Surrogate-model predictions

{"formula": "P6_3/mmc Ti(10-11)/Fd-3m LaNi2(111) stack", "xc": "ML-r2SCAN+rVV10", "work of separation [J/m²]": 2.95}
{"formula": "Cmcm ScGe(001) on Fd-3m SrPd2(100)", "xc": "ML-r2SCAN+rVV10", "work of separation [J/m²]": 2.18}
{"formula": "Cmcm NbB(010)/Pnnm Zr2Se(100) stack", "xc": "ML-r2SCAN+rVV10", "work of separation [J/m²]": 2.82}
{"formula": "P4/mbm Hf3Si2(110) on P63mc Ru7B3(0001)", "xc": "ML-r2SCAN+rVV10", "work of separation [J/m²]": 5.43}
{"formula": "R-3c Zr3O(10-11) on Im-3m Mo(110)", "xc": "ML-r2SCAN+rVV10", "work of separation [J/m²]": 3.64}
{"formula": "I4/mmm Mn2Au(001) on P4/nmm PrOCl(001)", "xc": "ML-r2SCAN+rVV10", "remark": "this method failed a lab check: work of separation", "work of separation [J/m²]": 0.45}
{"formula": "P4/mbm YB4(100) on I41/amd YPO4(100)", "xc": "ML-r2SCAN+rVV10", "remark": "this method failed a lab check: work of separation", "work of separation [J/m²]": 1.22}
{"formula": "Pb(001) on NaF(001) (rock salt structure)", "xc": "ML-r2SCAN+rVV10", "remark": "this method failed a lab check: a work of adhesion's change between two substrates", "work of separation [J/m²]": 0.23}
{"formula": "I4/mmm In(110)/I4/mmm TiAl3(112) stack", "xc": "ML-r2SCAN+rVV10", "work of separation [J/m²]": 1.63}
{"formula": "P4/mbm Mo3B2(110)/Fm-3m TiN(100) stack", "xc": "ML-r2SCAN+rVV10", "work of separation [J/m²]": 3.45}
{"formula": "P63/mmc RhTe(10-11) on Pmn21 Ag3PSe4(010)", "xc": "ML-r2SCAN+rVV10", "remark": "this method failed a lab check: work of separation", "work of separation [J/m²]": 0.93}
{"formula": "Fm-3m Ag(100)/F-43m TiCoSb(110) stack", "xc": "ML-r2SCAN+rVV10", "remark": "this method failed a lab check: work of separation", "work of separation [J/m²]": 2.13}
{"formula": "Al(001)–LiYF4(112) (scheelite type) interface", "xc": "ML-r2SCAN+rVV10", "remark": "this method failed a lab check: a work of adhesion's change between two substrates", "work of separation [J/m²]": 0.34}
{"formula": "R-3m PtCoO2(0001)/P6/mmm LaGa2(0001) stack", "xc": "ML-r2SCAN+rVV10", "work of separation [J/m²]": 5.14}
{"formula": "Ti(0001)–Mo2C(110) (ζ-Fe2N type) interface", "xc": "ML-r2SCAN+rVV10", "remark": "this method has passed no lab check, and failed one on pairs that react", "work of separation [J/m²]": 5.16}
{"formula": "I4/mmm TiH2(101)/Cmcm LaRh(111) stack", "xc": "ML-r2SCAN+rVV10", "work of separation [J/m²]": 1.78}
{"formula": "P6/mmm YCo5(11-21)/P6_3/mmc BaAgP(10-10) stack", "xc": "ML-r2SCAN+rVV10", "remark": "this method failed a lab check: work of separation", "work of separation [J/m²]": 1.72}
{"formula": "P6_3/mmc Ti3SiC2(10-12)/Fm-3m TaN(100) stack", "xc": "ML-r2SCAN+rVV10", "work of separation [J/m²]": 3.22}
{"formula": "Pm-3m TbHg(110)/Im-3m Mo(110) stack", "xc": "ML-r2SCAN+rVV10", "work of separation [J/m²]": 3.21}
{"formula": "I4/mmm VNi3(001) on C2/m Nb2Se(001)", "xc": "ML-r2SCAN+rVV10", "work of separation [J/m²]": 2.61}
{"formula": "Imm2 Cu2GeTe3(101)/R-3m RbLaO2(0001) stack", "xc": "ML-r2SCAN+rVV10", "remark": "this method failed a lab check: work of separation", "work of separation [J/m²]": 0.4}
{"formula": "Pm-3m Ni3Si(111) on Im-3m Ta(111)", "xc": "ML-r2SCAN+rVV10", "work of separation [J/m²]": 4.97}
{"formula": "Y(0001)–V-ended SrVO3(001) (cubic perovskite type) interface", "xc": "ML-r2SCAN+rVV10", "remark": "this method has passed no lab check, and failed one on pairs that react", "work of separation [J/m²]": 3.37}
{"formula": "Cmcm TiSi2(010)/Fm-3m ThN(100) stack", "xc": "ML-r2SCAN+rVV10", "work of separation [J/m²]": 3.58}
{"formula": "Cmcm KCuO2(010) on P63mc GaN(10-10)", "xc": "ML-r2SCAN+rVV10", "work of separation [J/m²]": 0.47}
{"formula": "I4/mmm CsAuCl3(112)/Fm-3m Cs2TeCl6(110) stack", "xc": "ML-r2SCAN+rVV10", "work of separation [J/m²]": 0.18}
{"formula": "R3m NiS(11-20)/P6_3/mmc Co(10-10) stack", "xc": "ML-r2SCAN+rVV10", "work of separation [J/m²]": 2.86}
{"formula": "Fm-3m Ir(100)/P6/mmm AlB2(10-11) stack", "xc": "ML-r2SCAN+rVV10", "work of separation [J/m²]": 5.14}
{"formula": "P6/mmm FeSn(0001) on Im-3m W(111)", "xc": "ML-r2SCAN+rVV10", "work of separation [J/m²]": 5}
{"formula": "Pnma CoB(110)/Fm-3m TiN(100) stack", "xc": "ML-r2SCAN+rVV10", "work of separation [J/m²]": 2.61}
{"formula": "Ag(111) on ZnAl2O4(001) (spinel structure)", "xc": "ML-r2SCAN+rVV10", "remark": "this method failed a lab check: a work of adhesion's change between two substrates", "work of separation [J/m²]": 0.72}
{"formula": "R-3m YOF(0001) on R-3m Bi2Te2Se(0001)", "xc": "ML-r2SCAN+rVV10", "work of separation [J/m²]": 0.24}